ML-r2SCAN meta-GGA predicts that K₄Ga₂SiBi₄RuO₁₆ [P6₃/mmc] (remark: without LO-TO splitting) has a highest-frequency Γ mode without LO–TO splitting of 898 cm⁻¹.
ML-r2SCAN+rVV10 with HSE06 band edges predicts that Pm-3m HfRu(111) on I41/amd CaCrO4(101) (remark: this method failed a lab check) has an n-type Schottky barrier height of 0.11 eV.
ML-r2SCAN meta-GGA gives Al at infinite dilution in fcc barium metal a solution energy relative to the elemental solute of 0.19 eV.
ML-r2SCAN meta-GGA gives Ag₂HfF₆ [C2] an average electron effective mass of 0.60 m_0.
ML-r2SCAN meta-GGA gives a-AlScTaOx (Al:Sc:Ta = 68:18:14) (remark: a learned potential made the glass) a formation energy of -3.19 eV atom⁻¹.
ML-r2SCAN+U+rVV10 gives a (010)-oriented surface of YCrO₄ (yttrium chromate(V)) [P2₁/c] a valence band maximum below the vacuum level of 5.64 eV.
ML-r2SCAN meta-GGA predicts that a-Y-Si-O-N (cation ratio Y:Si = 85:15, N/(N+O) = 0.24) (remark: a learned potential made the glass) has an ε_s of 18.6.
ML-r2SCAN meta-GGA gives the neutral Ba vacancy (V_{Ba}) in Ba₃MnAl₂NiSn₂ [Immm] (under barium-rich conditions) a formation energy of 2.31 eV.
ML-r2SCAN meta-GGA predicts that a Ni/InGaAs₂(110) stack has an interface energy per unit area of 0.79 J/m2.
ML-HSE06 hybrid DFT predicts that the (011) surface of Rb2Li2B2O5 [Cmcm] (from the bulk band edges) has a valence band maximum below the vacuum level of 5.12 eV.
ML-r2SCAN+U predicts that CeScAlP₄O₁₅ [P2₁/m] (remark: without LO-TO splitting) has a highest-frequency Γ mode without LO–TO splitting of 1223 cm⁻¹.
ML-r2SCAN+rVV10 predicts that a-SiMgAlOx (Si:Mg:Al = 40:35:25) (remark: a learned potential made the glass) has a modulus of elasticity in tension of 102 GPa.
ML-RPBE predicts that a (21̄1̄6)-oriented surface of La₂Zr₆Al₄Co₄Cu [R3̄] has an adsorption energy of atomic hydrogen at the GGA-RPBE level of -0.88 eV.
ML-r2SCAN+rVV10 with HSE06 band edges gives the tetragonal Pt₃Ge(101)/hexagonal SrP(101̄0) interface (remark: this method failed a lab check) an n-type Schottky barrier height of 0.56 eV.
ML-r2SCAN meta-GGA gives Mo3Sn on amorphous HfO2 (remark: a learned potential made the glass) a rigid work of separation of 0.97 J/m2.
ML-r2SCAN with HSE06 band edges gives NiGa on ZnO(10-10) (remark: this method failed a lab check) an n-type Schottky barrier height of 0.03 eV.